Predictions of a model fitted to DFT for real and hypothetical materials (not first-principles results).

crystal & space group & method & electron effective mass m* [m0] \\
\hline
Cs2BeBr4 & P2_1/m, monoclinic & ML-r2SCAN+rVV10 & 0.36 \\
MgYMnSe3 & P2_1/m, monoclinic & ML-r2SCAN+rVV10 & 0.72 \\